Surrogate-model predictions

Calculations on a complex of tantalum replacing a hafnium atom and interstitial cobalt in monoclinic HfO2 with estimated HSE06 yield a complex binding energy with E_F at the host's own trapped hole's level of -0.56 eV.
With estimated HSE06, we obtain for C on O's site next to Ta on La's site in hexagonal La2O3 a binding energy of the +2 complex of 1.32 eV.
Calculations on substitutional P on the Si site directly beside the Ag_Si substitutional defect in α-quartz SiO2 with estimated HSE06 yield a binding energy of the pair in charge state -2 of 3.12 eV.
With ML-predicted HSE06, we obtain for In on Ga's site next to a vacancy of Ga in zinc-blende GaP a neutral complex dissociation energy of 0.15 eV.
Calculations on Be replacing a B atom next to Zn in place of one B atom in zinc-blende BAs with ML-estimated HSE06 yield a reaction energy gain for Be_B(-1) + Zn_B(-1) → Be_B–Zn_B(-2) of -0.47 eV.
With ML-predicted HSE06, we obtain for the first-neighbour pair formed by Al on the W sublattice and Al at a site normally held by W in bulk 2H-WS2 a complex binding energy for total charge -2 of -0.31 eV.
With ML-estimated HSE06, we obtain for the C_Si-Mn_i pair in 4H-SiC a binding energy (positive if they attract) (C_Si(0) + Mn_i(+3) → C_Si–Mn_i(+3)) of 2.1 eV.
Calculations on one Ba atom in place of a host Ga atom paired with an empty Ga lattice site at nearest-neighbour distance in wurtzite GaN with surrogate HSE06 yield a binding energy evaluated at the valence band's top of 2.9 eV.